{"compound": "V2H3Pt2S", "space_group": "P-3m1", "method": "ML-DFT-r2SCAN", "N(EF) [per eV per atom]": 0.418}
{"compound": "La3Rh2IrGe3", "space_group": "P-62m", "method": "ML-DFT-r2SCAN", "N(EF) [per eV per atom]": 0.64}